ML estimates for materials that may not exist (not calculations)

C₂H₅N₄O₃NbMn (C2/c, No. 15)
functional: ML-r2SCAN+rVV10
ΔH_f: -0.82 eV per atom

Ba₄Hf₃S₁₀ (I4/mmm, No. 139)
functional: ML-r2SCAN+rVV10
ΔH_f: -2.20 eV per atom

PdAu₃ (I4/mmm, No. 139)
functional: ML-DFT (r2SCAN)
ΔH_f: -0.07 eV per atom

CaLaAu₄ (Imm2, No. 44)
functional: ML-DFT (r2SCAN)
ΔH_f: -0.80 eV per atom

MnGeF6 (R-3)
functional: ML-r2SCAN+U
ΔH_f: -2.84 eV per atom

YZnGa₂Al (I4̄m2, No. 119)
functional: ML-DFT (r2SCAN)
ΔH_f: -0.48 eV per atom

Li₂SnBr₄ (I4/mmm, No. 139)
functional: ML-r2SCAN+rVV10
ΔH_f: -1.28 eV per atom

Y₂AuZn (P4/mmm, No. 123)
functional: ML-DFT (r2SCAN)
ΔH_f: -0.67 eV per atom

Tl₃Sc₅O₁₂ (R3, No. 146)
functional: ML-r2SCANh
ΔH_f: -2.66 eV per atom

RbCaHgI₅ (C2/c, No. 15)
functional: ML-r2SCAN+rVV10
ΔH_f: -1.23 eV per atom

CaB₂N₁₄ (Imm2, No. 44)
functional: ML-DFT (r2SCAN)
ΔH_f: 0.00 eV per atom

CaZn(SeO₃)₂ (C2/c, No. 15)
functional: ML-DFT (r2SCAN)
ΔH_f: -1.59 eV per atom

NaGeB3O7 (Pna21)
functional: ML-DFT (r2SCAN)
ΔH_f: -2.35 eV per atom

KCrS₃ (P2₁/c, No. 14)
functional: ML-DFT (r2SCAN)
ΔH_f: -0.92 eV per atom

C₁₅H₁₆Cl₂OS (P2₁, No. 4)
functional: ML-r2SCAN+rVV10
ΔH_f: -0.11 eV per atom

Y₁₀Sn₃As₃ (P6̄2m, No. 189)
functional: ML-DFT (r2SCAN)
ΔH_f: -1.07 eV per atom